Machine-learning estimates, not calculations

According to ML-r2SCAN+rVV10, a tetragonal CoPt(100)/tetragonal dimolybdenum boride (001) stack has a work of separation of 5 J/m².